Estimates, from a fitted model

For each compound: ML-estimated bandgap [eV]; ML-estimated heat of formation [eV/at.]; ML-estimated volume per atom [Å³]; ML-estimated thermal conductivity [W m⁻¹ K⁻¹]; ML-estimated static dielectric constant
ZnSc2S3.27Se0.73: 1.9, -1.8, 21.1, 2.90, 14
Gd0.92Y0.08MnO3: 1.3, -3.0, 11.76, 2.48, 19
Ga4 S10 Sb3: 2.2, -0.62, 23.9, 1.48, 20
PdSeO: 1.1, -0.46, 16.62, 8.4, 13
H3 Pr1 (#165): 2.2, -0.60, 10.93, 4.53, 20
Hg3NiTa2O9: 2.9, -1.8, 12.58, 1.70, 27
GaSb0.2As0.8: 1.0, -0.36, 23.8, 11.6, 14
CdCu2GeSe0.72S3.28: 1.9, -0.49, 20.4, 1.61, 10
Ho1 P1 Se4: 1.9, -1.0, 26.2, 1.80, 11
S4 Tm1 V1: 1.4, -1.4, 21.4, 2.24, 13
Nb0.14Ti0.86S2: 0.52, -1.4, 19.09, 3.64, 90
La2Cu0.9Hf0.1SbS5: 1.6, -1.6, 22.1, 0.86, 28
Pt1 Se3: 0.9, -0.31, 21.3, 2.92, 17
Cl1 P1 Se1: 2.6, -0.42, 26.4, 2.37, 9
In2ZnS2.4Te1.6: 2.0, -0.69, 27.6, 1.67, 10
O12 Ru3 Y4: 0.70, -2.7, 12.01, 4.02, 16